| Crystal | Space group | System | Functional | Result |
|---|---|---|---|---|
| Sc4Ru3Ga | No. 8 | - | ML-r²SCAN | reflectance (633 nm) 54.7 % |
| Ge2Ni3 | C2/m | - | ML-r²SCAN | highest plasma frequency 5.25 eV |
| post-perovskite calcium metastannate | - | (011)-oriented surface | ML-r²SCAN | tensile surface stress averaged over directions 1.05 N/m |
| cubic NaBr(100) on top of hexagonal MoS2(0001) | - | - | ML-r2SCAN+rVV10 with HSE06 band edges | conduction offset (film less substrate) 2.71 eV |
| SnPt9Pd3 | No. 12 | - | ML-r²SCAN | interband ε2 (5 eV) 5.35 |
| La6VSn2 | No. 225 | - | ML-r²SCAN | reflectance (dip in reflectance) 48.1 % |
| HfZr2Al3 | No. 191 | - | ML-r²SCAN | states at the Fermi level 0.515 per eV per atom |
| S2O5 | No. 4 | - | ML-r²SCAN | r2SCAN gap without the coupling 3.71 eV |